Surrogate-model predictions

With estimated hybrid DFT (HSE06), we obtain for a K–Br defect pair (Kᵢ–Br_O) in polar orthorhombic HfO₂ (Pca2₁) a pairing energy (positive means attraction) for EF = Ev + Eg/2 of 0.01 eV.